tetragonal CaWO$_4$ (calcium tungsten oxide) [I4$_1$/a], interstitial Cu (Cu$_{i}$) / ML-DD-RSH-CAM (remark: further charges may be stable) / (−/0) CTL above the VBM: 6.32 eV
Nd$_6$CuW$_2$O$_{13}$Cl$_5$ [Pm, No. 6] / ML-r2SCAN+rVV10 / modulus of rigidity: 50 GPa
Ag (elemental silver), dilute Pt impurity / ML-r2SCAN meta-GGA / ΔH$_{sol}$ (elemental solute reference): -0.01 eV
amorphous Mo66Si34 / ML-r2SCAN meta-GGA (remark: a learned potential made the glass) / ΔE$_{form}$: -0.08 eV/atom
amorphous SiO$_2$/HfO$_2$ stack with an oxide layer whose cations are 75% strontium and 25% beryllium / ML-r2SCAN meta-GGA (remark: a learned potential made the glass; this method failed a lab check; the HfO2 is largely crystalline) / V$_t$ shift: -0.956 V
trigonal Cs$_3$TcMo$_2$W$_6$O$_{24}$ [P$\bar{3}$] / ML-r2SCAN+U / enthalpy of formation: -2.18 eV/atom
KGdP2O7·2H2O [P21/c], (001) surface / ML-r2SCAN meta-GGA / ionization potential (IP): 7.04 eV
Fe$_{24}$B$_{32}$Co$_{44}$ amorphous alloy / ML-r2SCAN meta-GGA (remark: a learned potential made the glass) / material density: 7.68 g/cm^3
monoclinic Hf$_3$Ca$_2$O$_8$ [C2/m] / ML-r2SCAN0 / optical permittivity ε$_{opt}$: 3.26
NaI(100)/SrMg$_2$As$_2$(0001) / ML-r2SCAN+rVV10 (remark: this method failed a lab check) / W$_{sep}$: 0.44 J m⁻²
orthorhombic Hf$_4$BaO$_9$ [Pmmn], migration of the Ba interstitial, ion charge: 2, path: the easiest / ML-HSE06 on a learned potential's paths / migration energy barrier: 3.09 eV
NaBiTi2O6 [R3], neutral O vacancy, O-rich / ML-r2SCAN+U / E$_f$: 4.72 eV
hexagonal Ba$_4$Ge$_3$S$_9$Cl$_2$ [P6$_3$] / ML-r2SCAN+rVV10 / hole effective mass: 4.0 m_0
amorphous Al65Ti35 oxide / ML-r2SCAN with HSE06's shift (remark: a learned potential made the glass; this method failed a lab check) / estimated optical gap E$_{opt}$ from Tauc extrapolation: 4.28 eV
a-Al$_{0.61}$Hf$_{0.39}$O$_{0.567}$N$_{0.752}$ / ML-r2SCAN meta-GGA (remark: a learned potential made the glass) / static dielectric constant: 15.5
TiSi$_2$(010) [Fddd]/Sr$_3$BiN(100) interface / ML-r2SCAN+rVV10 with HSE06 band edges (remark: this method failed a lab check) / electron Schottky barrier: 0.34 eV
monoclinic C$_{10}$H$_{12}$BN$_3$O$_2$ [Pc] / ML-HSE06 hybrid DFT / estimated band gap: 3.89 eV
orthorhombic Sn$_2$MgO$_3$ [Pnma], Mg-site Ga (Ga$_{Mg}$), in the growth that favours it most / ML-r2SCAN with HSE06 band edges (remark: further charges may be stable) / E$_{form}$ (E$_F$ at midgap): 0.66 eV
monoclinic Cr$_{11}$Ta$_5$ [Pm] / ML-DFT (PBEsol) / estimated band gap: 0.00 eV
cubic Cu$_3$KSb$_4$Si$_3$S$_{12}$ [P$\bar{4}$3n] / ML-r2SCAN+rVV10 / enthalpy of formation: -0.56 eV/atom
orthorhombic PtBeBr$_6$ (051) surface [C222$_1$] / ML-r2SCAN meta-GGA / ionization potential (IP): 7.00 eV
amorphous 29.9Ga$_2$O$_3$-54.5BaO-15.6TeO$_2$ (mol%) / ML-r2SCAN+rVV10 (remark: a learned potential made the glass) / material density: 5.25 g/cm^3
Si2Ge4Te7 [R-3m], neutral Te vacancy, Te-rich / ML-r2SCAN+rVV10 / E$_f$: 0.98 eV
SrCaAuSb [P21] / ML-r2SCAN and r2SCAN+rVV10 / ε$_s$: 26.0
PaAs$_2$(001)/orthorhombic SrZrO$_3$(010) interface / ML-r2SCAN+rVV10 with HSE06 band edges (remark: this method failed a lab check) / electron Schottky barrier: 2.09 eV
amorphous Ta$_{0.9}$Nb$_{0.1}$O$_{2.14}$N$_{0.24}$ on a GaN substrate / ML-r2SCAN with hybrid band edges (remark: a learned potential made the glass; this method failed a lab check) / conduction band offset (Ta$_{0.9}$Nb$_{0.1}$O$_{2.14}$N$_{0.24}$ minus GaN): 0.93 eV
Ca2FeNbO6 [P-1], at 300 K / ML-r2SCAN+U / lattice thermal conductivity κ$_l$ in the absence of isotopic disorder: 4.2 W/(m·K)
rhombohedral ordered Ba$_{1.5}$Sr$_{0.5}$Si$_3$O$_8$ [R$\bar{3}$m] / ML-r2SCAN meta-GGA / electronic contribution to the dielectric constant from r2SCAN: 2.77
ZrAu5 [F-43m], (100) surface / ML-r2SCAN meta-GGA / E$_{surf}$: 1.05 J m⁻²
Gd$_5$Si$_3$/GaP(110) metal-semiconductor junction / ML-r2SCAN with HSE06 band edges (remark: this method failed a lab check; 4f levels left out) / electron Schottky barrier: 1.07 eV
hexagonal Al$_2$Mo [P6$_2$22], neutral Mo vacancy (V$_{Mo}$), Mo-rich / ML-r2SCAN meta-GGA / E$_f$: 2.25 eV
rhombohedral CaRbH$_2$F [R3] / ML-r2SCAN meta-GGA / estimated band gap: 4.13 eV